ML-r2SCAN predicts that Ta8Mo4Cr (#2) has an interband contribution to ε2 at 0.5 eV of 119. ML-r2SCAN predicts that Au4GaIn (#12) has an interband contribution to ε2 at 0.5 eV of 77. ML-r2SCAN predicts that Nb2Mo3 (#123) has an interband contribution to ε2 at 0.5 eV of 48. ML-r2SCAN predicts that Cu2HfSn (#194) has an interband contribution to ε2 at 0.5 eV of 19.5.